ML-r²SCAN+rVV10 gives Cs₃BiS₇ in P2₁/m, monoclinic a shear modulus of 8.4 GPa.

ML-r²SCAN+U gives Ca4Nb3Zn2O9 in I41/amd a shear modulus of 78 GPa.

ML-DFT (r2SCAN) predicts that Hf₄RuC₂ in Cmcm, orthorhombic has a shear modulus of 112 GPa.

ML-DFT (r2SCAN) predicts that Zn₆Cd₅Te₃S₈ in P2₁/c, monoclinic has a shear modulus of 21.3 GPa.